Surrogate-model predictions for possibly hypothetical materials:

formula & symmetry & case & functional & remark & result \\
\hline
DyNi₅P₂(1 2 3) surface & Immm & - & ML-r2SCAN & - & work function 4.31 eV \\
2L-Ag$_3$TeO$_3$(OH) & - & - & ML-r2SCAN+rVV10 & this method failed a lab check & work of adhesion (W$_{ad}$) 0.450 J m⁻² \\
fluorite calcium fluoride (110) on top of chalcopyrite copper aluminum ditelluride (110) & - & - & ML-r2SCAN+rVV10 with HSE06 band edges & - & valence band offset E$_v$(CaF$_2$) − E$_v$(CuAlTe$_2$) -5.86 eV \\
non-crystalline Ge$_{0.05}$As$_{0.28}$Se$_{0.67}$ & - & - & ML-HSE06 & a learned potential made the glass & estimated bandgap without tail states 2.25 eV \\
Ag$_6$Sb$_4$Fe$_6$P$_{12}$Te & #43 & - & ML-r2SCAN & - & formation energy -0.09 eV atom⁻¹ \\
β-(Al$_{0.125}$Ga$_{0.875}$)$_2$O$_3$/β-Al$_{0.75}$In$_{0.5}$Ga$_{0.75}$O$_3$, strained to β-Sc$_2$Te$_3$ (010) & - & - & an ML model of a dielectric-dependent hybrid+SOC & this method failed a lab check & conduction band offset E$_c$(β-Al$_{0.75}$In$_{0.5}$Ga$_{0.75}$O$_3$) − E$_c$(β-Al$_{0.25}$Ga$_{1.75}$O$_3$) 0.08 eV \\
Mg$_3$Pt$_3$Ga$_2$Si & #189 & (20-21) face & ML-r2SCAN & - & specific surface energy 1.17 J m⁻² \\
a-Fe$_{0.55}$Mo$_{0.16}$W$_{0.09}$B$_{0.2}$ & - & - & ML-r2SCAN & a learned potential made the glass & dens. 9.30 g/cm^3 \\
F$_2$Cl & #5 & - & ML-r2SCAN+rVV10 & - & formation energy -0.49 eV atom⁻¹ \\
CuNiAlBr$_6$ & #146 & temperature: 300 & ML-r2SCAN & - & isotope-pure κ$_{ph}$ at T = 300 K, averaged over directions (BTE, r2SCAN) 1.00 W m-1 K-1 \\
Ta$_5$Ti$_5$Ge$_6$ & #23 & - & ML-r2SCAN & - & electron-phonon resistivity at 300 K 95 μΩ·cm \\
PrInO$_3$ & #54 & - & ML-r2SCAN+rVV10, without spin-orbit coupling, over all directions & - & CBM effective mass 0.39 m_e \\